Estimates, from a fitted model

For each compound: ML-estimated thermal conductivity [W m⁻¹ K⁻¹]; ML-estimated highest phonon frequency [meV]
CaMnTe2: 2.11 24.7
Sm2Y6Zr6Co2O27: 1.74 94.8
K7Si2Cd2NbAs8: 0.96 56.5
Al0.9In0.1N (P63mc): 19.2 99.4
CdSiSb2: 4.68 41.5
CuSbSeO: 1.16 53.8
La3AsO6: 1.88 85.4
Mg2Tb5Nb3TeO16: 1.43 95.8